{"formula": "Tl4HgI4", "sg": "I4/m", "xc": "ML-r²SCAN+rVV10", "effective mass of electrons [m0]": 0.42}
{"formula": "BaHgRbSb", "sg": "P4/nmm, #129", "case": "Hg_Ba–Ba_Hg double antisite, charge: 0", "xc": "ML-r2SCAN", "total energy change on exchanging the positions of two nearby atoms [eV]": 1.59}
{"formula": "CNTi₂ (0 0 1)", "sg": "P4̄m2, #115", "xc": "ML-r2SCAN", "γ_surf [J m-2]": 1.58}
{"formula": "Fddd Ag2SeO4(001) on P63/mmc WSe2(0001), fit 2", "xc": "ML-r²SCAN+rVV10 with HSE06 band edges", "VBM of the film relative to the substrate [eV]": -1.51}
{"formula": "FeNiPb₂Tb₂", "sg": "Pm, #6", "xc": "ML-r2SCAN", "E_f [eV atom⁻¹]": -0.36}
{"formula": "B₃Be₆Fe₂Ge₂ (0 0 1)", "sg": "Pmmn, #59", "xc": "ML-r2SCAN", "γ_surf [J m-2]": 1.25}
{"formula": "AlIrNb₂O₈ (0 1 0)", "sg": "Cmm2, #35", "xc": "ML-RPBE", "RPBE adsorption energy of H [eV]": -0.14}
{"formula": "Ga₃InRh", "sg": "P2₁/m, #11", "xc": "ML-r2SCAN", "free-carrier plasma frequency [eV]": 4.78}
{"formula": "AlCa₃P₃", "sg": "Pnma, #62", "case": "Sn_Al center", "xc": "ML-HSE06", "remark": "further charges may be stable", "charge-state transition level (+/0) referenced to the VBM [eV]": 1.40}
{"formula": "Cu₂Fe₂₁Ge₁₅HfTh₇", "sg": "P6₃/mmc, #194", "xc": "ML-r2SCAN", "free-carrier plasma frequency [eV]": 1.56}
{"formula": "Fe₃Sc₅ (1 1 0)", "sg": "Cmmm, #65", "xc": "ML-r2SCAN", "γ_surf [J m-2]": 1.32}
{"formula": "CaGa₄O₁₅Ti₄", "sg": "P2/c, #13", "xc": "ML-r2SCAN", "E_f [eV atom⁻¹]": -2.82}
{"formula": "a-Mg₀.₄₈Si₀.₃₆La₀.₁₆Ox", "xc": "ML-r²SCAN+rVV10", "remark": "a learned potential made the glass", "dens. [g/cm³]": 3.61}
{"formula": "P63/mmc V2AlC(0001) on F-43m AlSb(100), fit 2", "xc": "ML-r²SCAN+rVV10", "remark": "this method failed a lab check", "ideal work of separation (W_sep) [J m-2]": 3.12}
{"formula": "amorphous Ti49Zn37In14 oxide", "xc": "ML-r²SCAN+rVV10", "remark": "a learned potential made the glass", "ΔEf [eV atom⁻¹]": -2.62}
{"formula": "Lu4In3GaO12", "sg": "P63/mmc", "xc": "ML-HSE06+D3", "E_f [eV atom⁻¹]": -2.76}
{"formula": "amorphous La53Y39Ti8 oxide", "xc": "ML-r²SCAN+rVV10", "remark": "a learned potential made the glass", "E [GPa]": 91}
{"formula": "amorphous Al₂O₃ covered by largely disordered PdY", "xc": "ML-r2SCAN", "remark": "a learned potential made the glass", "rigid work of separation [J m-2]": 3.71}
{"formula": "bcc Na(110)/cubic InSb(110) stack", "xc": "ML-r²SCAN+rVV10 with HSE06 band edges", "remark": "this method failed a lab check", "barrier height ΦBn [eV]": -0.32}
{"formula": "BiCdCl₆Tl", "sg": "P3̄1c, #163", "xc": "ML-r2SCAN", "high-frequency dielectric constant ε∞ (r2SCAN)": 3.52}
{"formula": "Sr4Bi3F17", "sg": "P1", "xc": "ML-HSE06", "estimated band-gap energy [eV]": 6.48}
{"formula": "O₃SnTeZr", "sg": "Cmc2₁, #36", "xc": "ML-r²SCAN+rVV10", "remark": "without LO-TO splitting", "highest phonon wavenumber at q = 0 (without LO–TO splitting) [1/cm]": 652}
{"formula": "ZrAs2Se", "sg": "P4mm", "xc": "ML-r2SCAN", "E_f [eV atom⁻¹]": -0.85}
{"formula": "I4/mcm TlInSe2(110) on R-3m Bi2Se3(0001)", "xc": "ML-r²SCAN+rVV10", "remark": "this method failed a lab check", "ideal work of separation (W_sep) [J m-2]": 0.26}
{"formula": "Al₅LiRu (1 0 1)", "sg": "P4/mmm, #123", "xc": "ML-r2SCAN", "work function [eV]": 3.66}
{"formula": "ReRuOsP6", "sg": "Pmn21", "xc": "ML-r2SCAN", "K0 [GPa]": 211}
{"formula": "amorphous Ca72Zn13Ta10Al5 oxide", "xc": "ML-r²SCAN+rVV10", "remark": "a learned potential made the glass", "dens. [g/cm³]": 3.96}
{"formula": "Cd₂I₂LiP (0001)", "sg": "P3̄m1, #164", "xc": "ML-r²SCAN+rVV10", "γ_surf [J m-2]": 0.14}
{"formula": "Cs₃O₃Ru", "sg": "Cmcm, #63", "xc": "ML-r2SCAN", "effective mass of electrons [m0]": 14.0}
{"formula": "film of TiN(001) on Ti-terminated Ti₅Si₃(0001)", "xc": "ML-r²SCAN+rVV10", "remark": "this method failed a lab check", "separation work [J m-2]": 2.02}
{"formula": "B10H12N2O2", "sg": "P-1", "xc": "ML-r²SCAN+rVV10", "E_f [eV atom⁻¹]": -0.37}
{"formula": "Ta in the W matrix (T = 600 K)", "xc": "ML-r2SCAN", "GB segregation free energy [eV]": -0.22}